# Output of a DFT surrogate for real and hypothetical materials (not calculations)

[ML-r2SCAN+rVV10] amorphous GeSeS (atomic ratio Ge:Se:S = 47:30:23) (remark: a learned potential made the glass): volumetric mass density = 4.22 g cm⁻³
[ML-DFT-PBEsol] Ti3PN2 (space group P-4m2): estimated energy gap = 0.00 eV